Surrogate-model predictions

Calculations on the (F_O + Crᵢ) complex in monoclinic HfO₂ with estimated HSE06 (remark: shallow levels aren't counted) yield an E(-1/-3) - E_VBM of 5.65 eV. With ML-HSE06, we obtain for the (V_Sn + Clᵢ) complex in rutile SnO₂ (P4₂/mnm, tetragonal) (remark: shallow levels aren't counted) an acceptor ionization energy (0/-1) of 1.75 eV. With ML-predicted HSE06, we obtain for the (Si_P + Crᵢ) complex in GaP (remark: shallow levels aren't counted) an E(+1/0) - E_VBM of 0.67 eV. Calculations on the (P_Si + Ti_Si) complex in sinoite (Si₂N₂O) with surrogate HSE06 (remark: shallow levels aren't counted) yield an E(+1/0) - E_VBM of 3.51 eV. Calculations on the (O_Si + S_Si) complex in Si with ML-predicted HSE06 (remark: shallow levels aren't counted) yield an E(+2/+1) - E_VBM of 0.44 eV. With ML-predicted HSE06, we obtain for the (F_O + Cuᵢ) complex in monoclinic ZrO₂ (P2₁/c, monoclinic) (remark: shallow levels aren't counted) an E(+3/+2) - E_VBM of 2.1 eV. With surrogate HSE06, we obtain for the (Sr_B + W_B) complex in h-BN (P6₃/mmc, hexagonal) (remark: shallow levels aren't counted) an E(-1/-2) - E_VBM of 5.33 eV. Calculations on the (Li_La + Hᵢ) complex in hexagonal La₂O₃ (P3̄m1, trigonal) with surrogate HSE06 (remark: shallow levels aren't counted) yield an E(+1/-1) - E_VBM of 1.18 eV. With surrogate HSE06, we obtain for the (Mg_C + Feᵢ) complex in cubic diamond (C) (remark: shallow levels aren't counted) an acceptor ionization energy (0/-1) of 3.44 eV. With surrogate HSE06, we obtain for the (S_O + Ti_Zn) complex in ZnO (remark: shallow levels aren't counted) an E(+2/+1) - E_VBM of 2.19 eV. With ML-estimated HSE06, we obtain for the (Ge_Sr + Zr_Ti) complex in tetragonal SrTiO₃ (I4/mcm, tetragonal) (remark: shallow levels aren't counted) an E(+2/0) - E_VBM of 2.3 eV. With estimated HSE06, we obtain for the (Na_Zn + Sb_Zn) complex in ZnSe (remark: shallow levels aren't counted) an acceptor ionization energy (0/-1) of 2.27 eV. With ML-HSE06, we obtain for the (F_Se + Cᵢ) complex in 2H-WSe₂ (remark: shallow levels aren't counted) an E(+1/0) - E_VBM of 1.09 eV. Calculations on the (Mg_Zr + Zn_Zr) complex in HfZrO₄ (Pc, monoclinic) (ordered alloy) with estimated HSE06 (remark: shallow levels aren't counted) yield an acceptor ionization energy (0/-1) of 1.18 eV. Calculations on the (V_As + Liᵢ) complex in GaAs with surrogate HSE06 (remark: shallow levels aren't counted) yield an E(+2/0) - E_VBM of 0.52 eV. Calculations on the (Zn_Hf + Hᵢ) complex in HfSiO₄ (I4₁/amd, tetragonal) with ML-predicted HSE06 (remark: shallow levels aren't counted) yield an E(-1/-3) - E_VBM of 5.93 eV.